Predictions of a model fitted to DFT for materials that may not exist (not simulated directly)

With ML-r2SCAN+rVV10, we obtain for Ca₃Y₂Mo₁₀W₅S₂₀ (P1̄) (remark: without LO-TO splitting) a top optical phonon of 431 cm⁻¹.